Crystal	Symmetry	Method	Lattice contribution to the static dielectric constant
Ti2NiMnO6	P21/c	ML-r2SCAN+U and HSE06	17.0
cubic ZnTe₂	#205	ML-DFT (r2SCAN)	15.5